Rough figures, taken from calculations and perturbed at random

| crystal | symmetry | case | method | remark | result |
|---|---|---|---|---|---|
| HfZrO4 | Pc | C on O's site next to N on O's site, an ordered alloy | approximate DFT-HSE06 | a level of C_O–N_O may be missing | ε(0/+1) − E_v 3.61 eV |
| 4H-SiC | P63mc | Mg on Si's site next to S on C's site | approximate DFT-HSE06 | at or just beyond a band edge in HSE06 | ε(+1/+2) − E_v 0.73 eV |
| low quartz (O2Si) | - | sulfur incorporated on the oxygen sublattice adjacent to a native oxygen interstitial | approximate DFT-HSE06 | - | ε(0/+1) − E_v 2.45 eV |
| diamond (C) | - | substitutional boron atom adjacent to a substitutional boron atom | approximate DFT-HSE06 | - | ε(-2/-1) − E_v 2.67 eV |
| rutile GeO2 | P42/mnm | F on O's site next to N on O's site | approximate DFT-HSE06 | F_O–N_O(+6) may not be converged; F_O–N_O(+4) may not be converged; the host may rearrange around F_O–N_O(+6) | ε(+4/+6) − E_v 0.27 eV |
| bixbyite In2O3 | Ia-3 | Al on In's site next to Mg on In's site | approximate DFT-HSE06 | the host may rearrange around Al_In–Mg_In(+1) | ε(0/+1) − E_v 0.06 eV |
| β-Ga2O3 | C2/m | sulfur incorporated on the oxygen sublattice adjacent to the hydrogen interstitial | approximate DFT-HSE06 | at or just beyond a band edge in HSE06 | ε(-1/+1) − E_v 4.37 eV |
| corundum (Al2O3) | - | magnesium incorporated on the aluminum sublattice adjacent to nitrogen incorporated on the oxygen sublattice | approximate DFT-HSE06 | Mg_Al–N_O(-2) is lower with its parts further apart | ε(-2/-1) − E_v 4.66 eV |
| beta-N4Si3 | P63/m | magnesium incorporated on the silicon sublattice adjacent to the oxygen interstitial | approximate DFT-HSE06 | the host may rearrange around Mg_Si–O_i(-4); Mg_Si–O_i(-4) may not be converged; Mg_Si–O_i can rearrange into a lower defect | ε(-4/-2) − E_v 3.66 eV |
| wurtzite GaN | - | germanium incorporated on the gallium sublattice adjacent to manganese incorporated on the gallium sublattice | approximate DFT-HSE06 | - | ε(0/+1) − E_v 1.52 eV |
| wurtzite BeO | P63mc | vacancy of O next to interstitial H | approximate DFT-HSE06 | the atom fills the vacancy | ε(+1/+3) − E_v 2.15 eV |
| rutile SnO2 | P42/mnm | Zn on Sn's site next to Zn on Sn's site | approximate DFT-HSE06 | the host may rearrange around Zn_Sn–Zn_Sn(-2) | ε(-3/-2) − E_v 3.23 eV |
| 2H-AlN | - | carbon incorporated on the nitrogen sublattice adjacent to yttrium incorporated on the aluminum sublattice | approximate DFT-HSE06 | C_N–Y_Al(+4) may not be converged | ε(+3/+4) − E_v 0.68 eV |
| ferroelectric orthorhombic HfO2 | - | carbon incorporated on the oxygen sublattice adjacent to nitrogen incorporated on the oxygen sublattice | approximate DFT-HSE06 | - | ε(0/+1) − E_v 3.4 eV |
| cubic Y2O3 | Ia-3 | Ge on Y's site next to Si on Y's site | approximate DFT-HSE06 | - | ε(-2/0) − E_v 5.23 eV |
| periclase (MgO) | - | lithium incorporated on the magnesium sublattice adjacent to a vacancy on the oxygen sublattice | approximate DFT-HSE06 | - | ε(-1/0) − E_v 4.05 eV |